## film of BaHCl(001) [P4/nmm] on BaS(100) [Fm-3m]
ML-r2SCAN+rVV10 with HSE06 band edges results
VBO (BaHCl − BaS): -0.7 eV

## film of Te2O5(100) [P2_1] on AgInS2(101) [I-42d]
ML-r2SCAN+rVV10 with HSE06 band edges results
VBO (Te2O5 − AgInS2): -2.2 eV

## film of GeO2(100) [P4_2/mnm] on GaAs(110) [F-43m]
ML-r2SCAN+rVV10 with HSE06 band edges results
VBO (GeO2 − GaAs): -3.4 eV

## film of GdScO3(110) [Pnma] on Bi2O2Te(112) [I4/mmm], lattice match 3
ML-r2SCAN+rVV10 with HSE06 band edges results
remark: 4f levels left out
VBO (GdScO3 − Bi2O2Te): -2.4 eV

## film of K2SiF6(111) [Fm-3m] on ZnS(110) [F-43m]
ML-r2SCAN+rVV10 with HSE06 band edges results
VBO (K2SiF6 − ZnS): -3.3 eV

## film of CuInO2(11-20) [R-3m] on InP(111)B [F-43m]
ML-r2SCAN+rVV10 with HSE06 band edges results
VBO (CuInO2 − InP): -0.3 eV

## Fm-3m CaS(100) on R-3m RbLuS2(10-11), fit 2
ML-r2SCAN+rVV10 with HSE06 band edges results
VBO (CaS − RbLuS2): 0.6 eV

## film of BaS(100) [Fm-3m] on Si3N4(10-10) [P31c]
ML-r2SCAN+rVV10 with HSE06 band edges results
VBO (BaS − Si3N4): 0.5 eV